crystal, space group, system, method, remark, result
Y₃Re on top of ZrO₂, -, -, ML-DFT-r2SCAN, a learned potential made the glass; this method failed a lab check, effective work function 3.55 eV
ordered Ta₀.₃₇₅Nb₀.₆₂₅Ga₀.₁₂₅Al₀.₈₇₅As, Pm, -, ML-DFT-r2SCAN, -, bulk modulus 144 GPa
InTbSiO₅, Imma, "(101) surface plane, from the bulk band edges", ML-DFT-r2SCAN, 4f levels left out, ionization energy 6.53 eV
"non-crystalline Ta₂O₅-HfO₂-Al₂O₃ (40 mol% HfO₂ and 12.8 mol% Al₂O₃, balance Ta₂O₅)", -, -, ML-r²SCAN+rVV10, a learned potential made the glass, Young's modulus 107 GPa
amorphous Ta52Si41Sr7 oxynitride with 32% N, -, -, ML-DFT-HSE06, a learned potential made the glass, estimated gap with tail states 3.37 eV
ZnTeO₄, P2/c, "V_O[0] center, in the oxygen-rich limit", ML-DFT-r2SCAN, -, defect formation energy 2.01 eV
GaGeBO₅, Pnnm, -, ML-DFT-r2SCAN, -, estimated band gap 3.88 eV
MoEr₂O₅, P4₂/m, (100) surface plane, ML-r²SCAN+rVV10, 4f levels left out, ionization energy 4.17 eV
Fm3̄m Ag(100)/F4̄3m GaSb(100) Schottky contact, -, -, ML-r²SCAN+rVV10 with HSE06 band edges, this method failed a lab check, electron barrier 0.57 eV
2L-Co₂CS₂, -, -, ML-r²SCAN+rVV10, this method failed a lab check, work of separation 0.426 J/m²
α-In₂Se₃ monolayer (tetrahedral In down)/Ti(101̄1) interface, -, -, ML-r²SCAN+rVV10 with HSE06 band edges, this method failed a lab check, electron barrier 0.44 eV
CrAl₃NaSe₂S₃, P1̄, (011̄) surface plane, ML-DFT-r2SCAN, -, ionization energy 4.40 eV
Cr₂ZnAs₂S, P1̄, -, ML-DFT-r2SCAN, -, estimated band gap 0.00 eV
Ga₃PtLa₃, Imm2, "La diffusing interstitially, path: the easiest", ML-r²SCAN on a learned potential's paths, -, migration barrier 0.56 eV
Ti₃Zr₄Pb₈GeO₂₄, I4mm, (001) surface plane, ML-DFT-r2SCAN, -, surface energy 0.82 J/m2
SiC, P63mc, Be on Si's site, "an ML model of the study of a defect (r²SCAN, against HSE06's band edges, with one trapped carrier's self-interaction removed)", further charges may be stable, "defect's formation energy in mid-gap, under the growth that favours it 2.43 eV"
amorphous Hf74Ba26 oxynitride with 76% N, -, -, ML-r²SCAN with HSE06's shift, a learned potential made the glass; this method failed a lab check, estimated Tauc gap 2.79 eV
P4₂/mnm IrO₂(100)/P4/nmm PrOBr(001) Schottky contact, -, -, ML-r²SCAN+rVV10 with HSE06 band edges, this method failed a lab check; 4f levels left out, electron barrier 3.20 eV
Hg₂Zn₉Mg₄Te₃S₁₂, C2/m, -, ML-r²SCAN+rVV10, -, mean lattice thermal conductivity with one isotope of each element at 300 K by the Boltzmann equation in r2SCAN 2.41 W/(m K)
Ag4CeO4, Cmcm, -, ML-DFT-r2SCAN, -, energy of formation -1.28 eV/atom
In₄Se₃, Pnnm, Hᵢ center, "an ML model of the study of a defect (r²SCAN+rVV10, against HSE06's band edges)", further charges may be stable, "defect's formation energy in mid-gap, under the growth that favours it 1.34 eV"
"non-crystalline BaO-TiO₂ (39 mol% TiO₂, balance BaO)", -, -, ML-r²SCAN with HSE06's shift, a learned potential made the glass; this method failed a lab check, estimated Tauc gap 4.75 eV
PtRh₉Mn₂, P4/mmm, -, ML-DFT-r2SCAN, -, energy of formation -0.15 eV/atom
Ni₃Y₄N, Pm3̄m, -, ML-DFT-r2SCAN, -, mean linear thermal expansion at 300 K 11.2 ppm/K